Machine-learning estimates, not calculations

Task: estimate the surrogate HSE06 result for Mo on In's site next to Mo on In's site in bixbyite In2O3 (space group Ia-3) (remark: shallow levels aren't counted).
Answer: thermodynamic +5/+4 level above the valence band 0.84 eV

Task: estimate the estimated HSE06 result for the nearest-neighbour pair of one F atom in place of a host O atom and one C atom in place of a host Cu atom in Cu2O (space group Pn-3m) (remark: shallow levels aren't counted).
Answer: +1/0 ionization level above the VBM 0.35 eV